Surrogate-model predictions for materials that may not exist

With ML-DFT-r2SCAN, we obtain for Ti3Y on amorphous Al2O3 (remark: a learned potential made the glass) a unrelaxed work of separation of 3.92 J/m².
Calculations on Ba(OH)Br (#12) with ML-DFT-r2SCAN yield a hole mass of 3.4 m_e.
Calculations on amorphous Se56Ga19Si14Te11 with ML-r2SCAN+D3 (remark: a learned potential made the glass) yield a predicted gap without tail states of 1.75 eV.
With ML-r2SCAN+rVV10, we obtain for the (21-1) surface of Cs3Bi4As3O12 (#15) an ionization energy of 4.64 eV.
Calculations on amorphous Si0.61B0.39O0.65N0.77 with ML-DFT-r2SCAN (remark: a learned potential made the glass) yield a static dielectric constant of 5.46.
With ML-r2SCAN with HSE06 band edges, we obtain for Sr on O's site in CuAlO2 (P63/mmc) (remark: further charges may be stable) a transition level above valence band (0/-1) of 2.54 eV.
With ML-DFT-r2SCAN, we obtain for the (10-2) surface of K2Mg2O3 (P21/c) a surface energy of 0.72 J/m2.
Calculations on AgGaTe2 (Pna21) (temperature: 300) with ML-DFT-r2SCAN yield a mean lattice thermal conductivity with one isotope of each element at 300 K by the Boltzmann equation in r2SCAN of 1.50 W/(m K).